Approximate values: calculated results with some random noise added.

Approximate DFT-r2SCAN | H as an interstitial at the interface of Si0.75Ge0.25 on Si(110) (0.6×10¹⁴ per cm²) (remark: the alloy is an ordered stand-in) | interface segregation energy with respect to a bulk-like site in Si₀.₇₅Ge₀.₂₅ | 0.04 eV
Approximate DFT-HSE06 | N in place of Ge or Si at the interface of Si0.5Ge0.5 on Si(001) (1.69×10¹⁴ per cm²) (remark: another sort of site lies lower; the alloy is an ordered stand-in) | interface segregation energy with respect to a bulk-like site in Si₀.₅Ge₀.₅ | -0.3 eV
With the approximate DFT-r2SCAN functional, the energy of segregation from the silicon interior to the interface for substitutional Mg on Ge or Si sites at the Ge/Si(110) interface (1.59×10¹⁴ per cm²) works out to about -1.00 eV.
The entry for Mg substituting for Al or Ga at the Al₀.₂₅Ga₀.₇₅As/GaAs(001) interface (0.78×10¹⁴ per cm²) records the approximate DFT-r2SCAN interface segregation energy with respect to a bulk-like site in Al₀.₂₅Ga₀.₇₅As as about -0.06 eV.
Note on O substituting for As at the In₀.₂₅Ga₀.₇₅As/GaAs(001) heterointerface (0.78×10¹⁴ per cm²): interface segregation energy with respect to a bulk-like site in GaAs with approximate DFT-r2SCAN is -0.4 eV.
With approximate DFT-r2SCAN, the interface segregation energy with respect to a bulk-like site in In₀.₂₅Ga₀.₇₅As for Mg substituting for Ga or In at the In₀.₂₅Ga₀.₇₅As/GaAs(001) interface (0.78×10¹⁴ per cm²) is 0.1 eV.
Approximate DFT-r2SCAN puts the energy of segregation from the germanium interior to the interface for the Ge/Si₀.₂₅Ge₀.₇₅(001) heterojunction with an interfacial Ge or Si atom replaced by In (0.79×10¹⁴ per cm²) (remark: the alloy is an ordered stand-in) at 0.05 eV.
For substitutional Sn on Ge or Si sites at the Ge/Si(111) interface (1.95×10¹⁴ per cm²), we find the approximate DFT-HSE06 energy of segregation from the silicon interior to the interface to be -0.12 eV.
The approximate DFT-HSE06 interface segregation energy with respect to a bulk-like site in In₀.₅Al₀.₅As for Sb substituting for As at the In₀.₅Al₀.₅As/In₀.₅Ga₀.₅As(001) heterointerface (1.44×10¹⁴ per cm²) is about -0.07 eV.
